Approximate values: calculated results with some random noise added.

The approximate r2SCAN number for the segregation energy E$_{seg}$ from the Al$_{0.5}$Ga$_{0.5}$As interior of substitutional Si on the Al or Ga site at the Al$_{0.5}$Ga$_{0.5}$As/GaAs(001) heterointerface (incorporated dose: 1.56x10^14 at/cm2) is about -0.04 eV.
Next is sulfur occupying the germanium site at the interface of GaAs grown on (110)-oriented germanium (incorporated dose: 1.46x10^14 at/cm2) (remark: another sort of site lies lower), where approximate HSE06 puts the solute segregation energy ΔE$_{seg}$ referenced to a bulk-like site in Ge at -0.5 eV.
System: indium occupying the germanium site at the interface of GaAs grown on (110)-oriented germanium (incorporated dose: 1.46x10^14 at/cm2); functional: approximate HSE06; solute segregation energy ΔE$_{seg}$ referenced to a bulk-like site in Ge: about -0.2 eV.
The predicted segregation energy E$_{seg}$ from the InP interior for substitutional N on the As or P site at the In$_{0.5}$Al$_{0.5}$As/InP(001) heterointerface (incorporated dose: 1.43x10^14 at/cm2), using approximate r2SCAN, is about -0.31 eV.
The approximate HSE06 prediction for the segregation energy E$_{seg}$ from the InAs interior of an interstitial copper atom at the interface of InAs grown on (001)-oriented GaSb (incorporated dose: 1.33x10^14 at/cm2) is about -0.04 eV.
For O in place of As or P at the interface of In0.5Al0.5As on InP(001) (1.43×10¹⁴ per cm²), the segregation energy E$_{seg}$ from the InP interior at the approximate HSE06 level of theory is about -0.3 eV.
The approximate r2SCAN data give the solute segregation energy ΔE$_{seg}$ referenced to a bulk-like site in Ge for Cu (interstitial) at the boundary between the GaAs layer and the underlying Ge(110) (incorporated dose: 1.46x10^14 at/cm2) (remark: another sort of site lies lower) as about 0.0 eV.
Within the approximate HSE06 approximation, the segregation energy E$_{seg}$ from the Al$_{0.5}$Ga$_{0.5}$As interior for substitutional B on the Al or Ga site at the Al$_{0.5}$Ga$_{0.5}$As/GaAs(001) heterointerface (incorporated dose: 1.56x10^14 at/cm2) takes the value about 0.0 eV.
This section concerns Br (interstitial) at the boundary between the Si$_{0.75}$Ge$_{0.25}$ layer and the underlying Si(110) (incorporated dose: 0.6x10^14 at/cm2) (remark: another sort of site lies lower; the alloy is an ordered stand-in), whose segregation energy E$_{seg}$ from the Si$_{0.75}$Ge$_{0.25}$ interior in approximate r2SCAN is about 0.1 eV.
Going by approximate r2SCAN, the segregation energy E$_{seg}$ from the Si$_{0.75}$Ge$_{0.25}$ interior for boron substituted for germanium or silicon at the interface of Si$_{0.75}$Ge$_{0.25}$ grown on Si(110) (incorporated dose: 1.19x10^14 at/cm2) (remark: the alloy is an ordered stand-in) should be 0.1 eV.
What does approximate r2SCAN give for the segregation energy E$_{seg}$ from the Si$_{0.5}$Ge$_{0.5}$ interior of Cu (interstitial) at the boundary between the Si$_{0.5}$Ge$_{0.5}$ layer and the underlying Si(110) (incorporated dose: 0.6x10^14 at/cm2) (remark: the alloy is an ordered stand-in)? -0.13 eV.
In the approximate r2SCAN description of substitutional N on the As or P site at the In$_{0.5}$Al$_{0.5}$As/InP(001) heterointerface (incorporated dose: 0.72x10^14 at/cm2), the segregation energy E$_{seg}$ from the In$_{0.5}$Al$_{0.5}$As interior is 0.16 eV.
Note that the approximate HSE06 solute segregation energy ΔE$_{seg}$ referenced to a bulk-like site in Si for Na (interstitial) at the boundary between the Si$_{0.5}$Ge$_{0.5}$ layer and the underlying Si(111) (incorporated dose: 1.95x10^14 at/cm2) (remark: the alloy is an ordered stand-in) is about -0.2 eV.
